Surrogate-model predictions

α-quartz SiO2, nearest-neighbour pair of a single Ag atom replacing Si and the Mg_Si substitutional defect | ML-estimated HSE06 | energy lowering upon pairing, Ag_Si(-2) + Mg_Si(-2) → Ag_Si–Mg_Si(-4) -1.68 eV
monoclinic ZrO2, In on Zr's site next to Ti on Zr's site | ML-estimated HSE06 | binding energy for all-neutral constituents 0.22 eV
monoclinic HfO2, vacant Hf site beside Al substituting for Hf | surrogate HSE06 | binding energy for all-neutral constituents 1.17 eV
cubic BN, Mg replacing a B atom paired with a Ni_i interstitial | ML-estimated HSE06 | pair binding energy at total charge 0 1.56 eV
α-GaN, nearest-neighbor pair of substitutional W on the Ga sublattice and substitutional Hf on the Ga sublattice | ML-predicted HSE06 | binding energy (attraction positive) for Hf_Ga(+1) + W_Ga(+2) → Hf_Ga–W_Ga(+3) -0.77 eV
Ge-I, interstitial C beside an Al atom occupying a Ge site | ML-estimated HSE06 | neutral complex dissociation energy 1.07 eV
silicon, 1NN complex of the Sn-on-Si substitution with Mn at an interstitial site | estimated HSE06 | binding energy at E_F = the valence band's top 0.1 eV
zinc-blende SiGe (space group F-43m), B_Si-Na_i pair, an ordered alloy | ML-HSE06 | energy lowering upon pairing, B_Si(-1) + Na_i(+1) → B_Si–Na_i(0) 0.34 eV
β-Si3N4, C on Si's site next to C on Si's site | estimated HSE06 | binding energy of the pair in charge state +2 0.97 eV
β-Ga2O3 (space group C2/m), nearest-neighbour configuration of substitutional Ag on the Ga site and the N_O substitutional defect | ML-predicted HSE06 | binding energy of the complex formed via Ag_Ga(0) + N_O(+4) → Ag_Ga–N_O(+4) 2.23 eV
rock-salt MgO, nearest-neighbor pair of a N interstitial and a C interstitial | ML-predicted HSE06 | complex binding energy, C_i(-2) + N_i(-1) → C_i–N_i(-3) 0.13 eV
zinc-blende GaAs, Na substituting for Ga as a nearest neighbour of the C_As substitutional defect | estimated HSE06 | charge-conserving binding energy for C_As(-1) + Na_Ga(0) → C_As–Na_Ga(-1) 0.4 eV
diamond, nearest-neighbour pair of Ga occupying one C site and the H interstitial | estimated HSE06 | binding energy of the neutral pair 3.13 eV
4H-SiC, Se on the C site next to a K interstitial | ML-predicted HSE06 | binding energy (positive if they attract) (Se_C(+2) + K_i(+1) → Se_C–K_i(+3)) -0.87 eV
anatase TiO2, complex of F at an interstitial site and substitutional S on the O site at nearest-neighbour separation | surrogate HSE06 | binding energy (positive if they attract) (S_O(0) + F_i(-1) → S_O–F_i(-1)) 0.24 eV
2H-MoS2 (space group P63/mmc), substitutional potassium on the molybdenum sublattice beside gallium replacing a molybdenum atom | ML-estimated HSE06 | complex binding energy, Ga_Mo(-1) + K_Mo(-1) → Ga_Mo–K_Mo(-2) 1.22 eV
alpha-quartz GeO2, S replacing an O atom next to a Be_i interstitial | ML-HSE06 | equilibrium binding energy at mid-gap 0.06 eV
bixbyite In2O3, Zr on In's site next to interstitial Cu | ML-estimated HSE06 | binding energy (positive if they attract) (Fermi level at the host's own trapped hole's level) -0.85 eV
θ-Al2O3, C_i defect paired with B occupying one Al site at nearest-neighbour distance | ML-predicted HSE06 | energy released by the reaction B_Al(0) + C_i(+1) → B_Al–C_i(+1) 1.36 eV
tetragonal SrTiO3, C on O's site next to Cl on O's site | estimated HSE06 | binding energy with pair and constituents neutral 0.76 eV
bulk 2H-WSe2, substitutional potassium on the tungsten sublattice paired with a hydrogen interstitial | ML-HSE06 | fixed-charge binding energy for K_W(-3) + H_i(+1) → K_W–H_i(-2) 1.64 eV
rutile SnO2 (space group P42/mnm), F on O's site next to P on O's site | ML-HSE06 | energy gain upon F_O(+1) + P_O(+3) → F_O–P_O(+4) -0.61 eV
wurtzite AlN (space group P63mc), 1NN complex of one Li atom in place of a host Al atom with the In_Al substitutional defect | ML-predicted HSE06 | binding energy (positive if they attract) (between neutral defects) 0.08 eV
InGaZnO4 (space group P2/m), nearest-neighbor pair of magnesium at an indium site and germanium replacing an indium atom, an ordered alloy | surrogate HSE06 | complex binding energy, Ge_In(+1) + Mg_In(-1) → Ge_In–Mg_In(0) 0.36 eV
ZrSiO4 (space group I41/amd), nearest-neighbor pair of interstitial C and S at an O site | estimated HSE06 | defect-pair binding energy for S_O(0) + C_i(+4) → S_O–C_i(+4) 0.89 eV
hexagonal La2O3 (space group P-3m1), C on La's site next to Ca on La's site | ML-predicted HSE06 | binding energy of the -4 complex -0.04 eV
indium phosphide (InP), pair made of interstitial vanadium and lithium on the indium site | ML-estimated hybrid DFT (HSE06) | pairing energy (isolated defects minus complex) for Fermi energy at the conduction band edge 1.25 eV
zincblende cadmium telluride (space group F$\bar{4}$3m), complex formed by a vanadium interstitial defect and a carbon-on-tellurium substitution | ML-HSE06 | binding energy of the complex (Fermi level in the middle of the gap, > 0 is attractive) 1.47 eV
zinc-blende ZnS, V_Zn-N_i complex | estimated HSE06 | fixed-charge binding energy for v_Zn(0) + N_i(+2) → v_Zn–N_i(+2) 2.35 eV
C-type Y2O3, Ca substituting for Y adjacent to the In_Y substitutional defect | ML-predicted HSE06 | binding energy for Ca_Y(-1) + In_Y(-1) → Ca_Y–In_Y(-2) -0.16 eV